| Compound | Space group | Case | Method | Remark | Result |
|---|---|---|---|---|---|
| ScCrC2 | P63/mmc | (0001) surface | ML-DFT (PBEsol) | - | work function 3.05 eV |
| Ti2Tb2O5Se2 | I4/mmm, No. 139 | selenium vacancy | ML-r²SCAN with HSE06 band edges | further charges may be stable; 4f levels left out | (+/0) level relative to the valence band maximum 1.48 eV |
| BaGe2O5 | P-1, No. 2 | - | ML-r2SCAN meta-GGA | - | εs 11.8 |
| NaNbCl6 homobilayer | - | - | ML-r²SCAN+rVV10 | this method failed a lab check | work of separation W_sep 0.219 J/m^2 |
| Rh2Mg3Ca2 | C2/m, No. 12 | - | ML-r2SCAN meta-GGA | - | bare plasma frequency ωpl 4.06 eV |
| Zr(SbO4)F | C2/m | - | ML-r2SCAN meta-GGA | without LO-TO splitting | maximum zone-center phonon frequency (no LO-TO splitting) 877 cm⁻¹ |
| TaIr3 contact to 3C-SiC(001) | - | - | ML-r²SCAN with HSE06 band edges | this method failed a lab check | ΦBn 0.75 eV |
| PbZrxSn1−xO3 (x = 0.25)–CaHfO3 heterointerface, (001) orientation, at the in-plane lattice constant of KTaO3 | - | - | an ML model of a dielectric-dependent hybrid + spin-orbit coupling | this method failed a lab check | conduction band step from PbZr0.25Sn0.75O3 to CaHfO3 2.59 eV |
| Cr6W5Ti (015) surface | Immm, No. 71 | - | ML-RPBE | - | RPBE adsorption energy of H -0.81 eV |
| Cs4Ga4TeSe6S | I4mm | (213) surface, from the bulk band edges | ML-r²SCAN+rVV10 | - | ionization potential (IP) 4.95 eV |
| Ca2GeP2 | P2_1/c, No. 14 | iron at the calcium position | ML-HSE06 hybrid DFT | further charges may be stable | (0/-) level relative to the valence band maximum 0.94 eV |
| V on amorphous HfSiO4 | - | - | ML-r2SCAN meta-GGA | a learned potential made the glass | work of separation with slabs frozen at the interface geometry 2.49 J/m^2 |
| ZnTe6O13 | R-3, No. 148 | - | ML-r2SCAN meta-GGA | - | hole effective mass mp* 4.6 m0 |
| NbMgB3C | I4/mmm, No. 139 | - | ML-r2SCAN meta-GGA | - | modulus of rigidity 160 GPa |
| Zn5MnSr2Sb5 (132) surface | I-4, No. 82 | - | ML-r2SCAN meta-GGA | - | H adsorption energy (r2SCAN) -0.15 eV |
| Ta2BaLi2O7 | I4/mmm, No. 139 | - | ML-HSE06 hybrid DFT | - | estimated band gap Eg 3.62 eV |